Estimated by a model fitted to DFT

NbP (001) on top of Ca2SnO4 (101) | ML-r²SCAN+rVV10 (remark: this method failed a lab check: work of separation) | work of interfacial separation: 2.14 J m⁻²
BeO (10-10) on top of Ba2ZnBi2 (110) | ML-r²SCAN+rVV10 | work of interfacial separation: 0.55 J m⁻²
I41md TaAs(001) on I4/mcm Ba3SiO5(001) | ML-r²SCAN+rVV10 (remark: this method failed a lab check: work of separation) | work of interfacial separation: 1.19 J m⁻²
Im-3m Ta(110) on Fd-3m PrPt2(111) | ML-r²SCAN+rVV10 | work of interfacial separation: 3.67 J m⁻²
TiRu (110) on top of HgIn (01-12) | ML-r²SCAN+rVV10 | work of interfacial separation: 2.68 J m⁻²
TaN (10-10) (P-62m) on top of Ag2SO4 (001) | ML-r²SCAN+rVV10 (remark: this method failed a lab check: work of separation) | work of interfacial separation: 2.6 J m⁻²
V3Si (111) on top of FeRh (111) | ML-r²SCAN+rVV10 | work of interfacial separation: 4.48 J m⁻²
P-3m1 BaMg2P2(0001) on P63mc GaN(0001)A | ML-r²SCAN+rVV10 | work of interfacial separation: 2.16 J m⁻²
Pm-3m Ni3Si(100) on I4/m Ta4N5(001) | ML-r²SCAN+rVV10 | work of interfacial separation: 3.45 J m⁻²
Cu2GeS3 (010) on top of ZnGeP2 (100) | ML-r²SCAN+rVV10 | work of interfacial separation: 0.79 J m⁻²
PtSe2 (0001) on top of ZrB2 (0001) | ML-r²SCAN+rVV10 | work of interfacial separation: 2.59 J m⁻²
Fdd2 Y3Ge5(001) on Pa-3 PdAs2(110) | ML-r²SCAN+rVV10 | work of interfacial separation: 1.89 J m⁻²
Ca4Sb2O (001) on top of LiH (100) | ML-r²SCAN+rVV10 | work of interfacial separation: 0.38 J m⁻²
ZrC (100) on top of RuGe (100) | ML-r²SCAN+rVV10 (remark: this method failed a lab check: work of separation) | work of interfacial separation: 3.19 J m⁻²
In (101)/V-ended SrVO3 (001) stack | ML-r²SCAN+rVV10 (remark: this method has passed no lab check, and failed one on pairs that react) | work of separation (WoS): 0.8 J m⁻²
TaO2 (101) on top of CrB (021) | ML-r²SCAN+rVV10 | work of interfacial separation: 4.07 J m⁻²